Estimates, from a fitted model

Columns: ML-estimated thermal conductivity [W m⁻¹ K⁻¹]; ML-estimated formation enthalpy [eV per atom]; ML-estimated mean atomic volume [Å³ per atom]; ML-estimated Young's modulus [gigapascals]
Nd1 O1 Se1 Zn1 = 2.48 -2.29 18.99 100
Ba3 Ca2 S6 Se2 Sn3 = 0.67 -1.66 28.0 61
B3 Ba4 Gd1 O10 = 1.52 -3.20 15.16 90
Ag1 Bi1 Mg1 = 12.7 -0.17 24.0 55
Cd1 Fe1 K1 Se3 = 1.28 -0.79 27.9 30
CsY0.45Yb0.55F4 = 1.61 -3.92 18.51 58
LuCuSe2 = 1.67 -1.33 22.6 74
Na0.9Ag0.1F = 2.93 -2.75 13.05 61